Machine-learning estimates, not calculations

Calculations on cubic ScSb(100) with a fcc Cu(110) overlayer with estimated r2SCAN+rVV10 yield an ideal work of separation (W_sep) of 1.85 J/m².
With estimated r2SCAN+rVV10, we obtain for Fm-3m Au(110) on Pm-3m Mg3NF3(100) (remark: this method failed a lab check: work of separation) an ideal work of separation (W_sep) of 1.26 J/m².
Calculations on bct In(110) with an ε-Cu15Si4(100) overlayer with estimated r2SCAN+rVV10 yield an ideal work of separation (W_sep) of 1.91 J/m².
Calculations on P6/mmm NbB2(0001) on P-62m Pd2Si(10-10) with estimated r2SCAN+rVV10 yield an ideal work of separation (W_sep) of 4.4 J/m².
Calculations on anti-ThCr2Si2-type Gd2BiO2(101) with a tetragonal Ti5Te4(110) overlayer with estimated r2SCAN+rVV10 yield an ideal work of separation (W_sep) of 1.39 J/m².
Calculations on monoclinic Ga2S3(010) with a cubic MgPd(100) overlayer with estimated r2SCAN+rVV10 (remark: this method failed a lab check: work of separation) yield an ideal work of separation (W_sep) of 1.31 J/m².
Calculations on P4/nmm InBi(001) on Fddd TiGe2(111) with estimated r2SCAN+rVV10 yield an ideal work of separation (W_sep) of 0.69 J/m².
With estimated r2SCAN+rVV10, we obtain for SnSe(111) [Cmcm] with an orthorhombic FeP2(001) overlayer an ideal work of separation (W_sep) of 1.34 J/m².